Estimates for ideal, clean interfaces

ML-r2SCAN+rVV10 predicts that Pnma LaAsTe(101) on Fm-3m PbSe(100) has a work of separation W_sep of 0.62 J/m2.
ML-r2SCAN+rVV10 predicts that I4_1md TaP(103) deposited on Cmcm BaPd(010) has a work of separation W_sep of 1.42 J/m2.
ML-r2SCAN+rVV10 predicts that P4/mbm Mo3B2(100) on Pm-3m HfRu(110) has a work of separation W_sep of 4.8 J/m2.
ML-r2SCAN+rVV10 predicts that Pb(001)/Ni2Si(101) (remark: this method has passed no lab check, and failed one on pairs that react) has a work of separation W_sep of 1.75 J/m2.